Values estimated by a neural network for known or invented materials (not simulated directly):

BaAc4YZn4O14 in P3m1 / ML-r2SCAN+U / formation energy per atom: -2.8 eV per atom
Zr-Ti-Cu-Ga compound ZrTiCuGa in F4̄3m, cubic / ML-r2SCAN+rVV10 / formation energy per atom: -0.3 eV per atom